# Properties predicted by machine learning for known or invented materials

When Mg3MnO4 (space group Cm) is calculated with ML-r2SCAN+U, the Young's modulus (Y) is 124 GPa.